# Values estimated by a neural network (not calculations)

K4CdF6 (R-3c) was studied in ML-r2SCAN+rVV10, where its E<sub>f</sub> equals -2.9 eV atom⁻¹.
Within ML-r2SCAN with hybrid band edges, the a-Be<sub>2</sub>Ga<sub>2</sub>O<sub>5</sub>/SiGe heterojunction (remark: a learned potential made the glass; this method failed a lab check) is found to have a band offset CBM(Be<sub>2</sub>Ga<sub>2</sub>O<sub>5</sub>) − CBM(SiGe) of 1.0 eV.
Within ML-r2SCAN+U, BaSrTiF<sub>6</sub> (P3m1) (at 300 K) is found to have a κ<sub>L</sub> (isotopically pure) of 1.3 W/m-K.
Within ML-r2SCAN+U and HSE06, LuGaO<sub>3</sub> (Pnma) is found to have an electronic part of the relative permittivity (ε<sub>el</sub>) of 4.0.
Within ML-r2SCAN+rVV10 with HSE06 band edges, a TiB(101) (Pnma)/BaO<sub>2</sub>(001) (I4/mmm) stack (remark: this method failed a lab check) is found to have a Schottky barrier Φ<sub>n</sub> of 1.9 eV.
Within ML-r2SCAN+rVV10, LiPr<sub>2</sub>(SiN<sub>2</sub>)<sub>2</sub>F<sub>3</sub> (P2) is found to have a compression modulus of 130 GPa.
a Nb<sub>5</sub>Si<sub>3</sub>/ZnS(001) stack was studied in ML-r2SCAN, where its γ<sub>int</sub> equals 1.0 J/m².
Within ML-r2SCAN with HSE06's shift, Hf<sub>0.82</sub>Al<sub>0.18</sub>O<sub>1.21</sub>N<sub>0.47</sub> glass (remark: a learned potential made the glass; this method failed a lab check) is found to have a predicted Tauc gap of 3.8 eV.
Within ML-r2SCAN, the (031) facet of BeSiAs<sub>2</sub> (I222) (from the bulk band edges) is found to have an E<sub>vac</sub> − E<sub>VBM</sub> of 5.3 eV.
a Ti<sub>3</sub>Ir/AlGaAs<sub>2</sub>(001) stack was studied in ML-r2SCAN with HSE06 band edges (remark: this method failed a lab check), where its Schottky barrier Φ<sub>n</sub> equals 0.8 eV.
Within ML-r2SCAN with HSE06's shift, (SiO<sub>2</sub>)<sub>0.857</sub>(Li<sub>2</sub>O)<sub>0.091</sub>(Ta<sub>2</sub>O<sub>5</sub>)<sub>0.051</sub> glass (remark: a learned potential made the glass; this method failed a lab check) is found to have a predicted Tauc gap of 5.6 eV.
ZnCd<sub>2</sub>Ga<sub>8</sub>Bi<sub>4</sub>O<sub>21</sub> (P2<sub>1</sub>) was studied in ML-r2SCAN, where its modulus of elasticity in shear equals 38 GPa.
Ti<sub>3</sub>Ta<sub>6</sub>O<sub>11</sub> (P-3m1) was studied in ML-r2SCAN, where its compression modulus equals 220 GPa.
SrO(100) (Fm-3m) on Ta(110) (Im-3m) was studied in ML-r2SCAN+rVV10 (remark: this method failed a lab check), where its W<sub>sep</sub> equals 1.5 J/m².
Au(111) (Fm-3m) on Sn<sub>2</sub>S<sub>3</sub>(101) (Pnma) was studied in ML-r2SCAN+rVV10 (remark: this method failed a lab check), where its W<sub>sep</sub> equals 0.6 J/m².
Within ML-r2SCAN, SrIn<sub>6</sub>Sn<sub>2</sub> (P-3m1) is found to have a bare plasma frequency ω<sub>pl</sub> of 5.3 eV.
AcBrClF (R3m) was studied in ML-HSE06, where its predicted electronic band gap equals 5.9 eV.
Within ML-G0W0 with spin-orbit coupling, Mg3SiO (P63/mmc) is found to have a predicted electronic band gap of 1.1 eV.
Within ML-r2SCAN, quasi-harmonic to first order, Sc<sub>2</sub>Sb<sub>17</sub> (R-3m) is found to have a mean linear thermal expansion coefficient at room temperature from r2SCAN of 14 10⁻⁶/K.
Within ML-r2SCAN with HSE06 band edges, a TiFe/GaN(0001) stack (remark: this method failed a lab check) is found to have a Schottky barrier Φ<sub>n</sub> of 0.4 eV.
Within ML-r2SCAN with HSE06 band edges, an oxygen self-interstitial in Rb<sub>2</sub>Sb<sub>2</sub>(SeO<sub>3</sub>)<sub>3</sub>F<sub>2</sub> (Cm) (remark: further charges may be stable) is found to have a (+1/0) thermodynamic transition level above the valence band edge of 0.8 eV.
Sr<sub>3</sub>MgP<sub>2</sub>H<sub>6</sub> (P2<sub>1</sub>3) was studied in ML-r2SCAN+rVV10, where its compression modulus equals 35 GPa.
Within ML-r2SCAN, a neutral lanthanum vacancy defect in LaPdAg<sub>2</sub> (Cmcm) (La-rich) is found to have an energy of formation of 3.2 eV.
Within ML-r2SCAN, ThAg (Cmcm) is found to have a bare plasma frequency ω<sub>pl</sub> of 3.6 eV.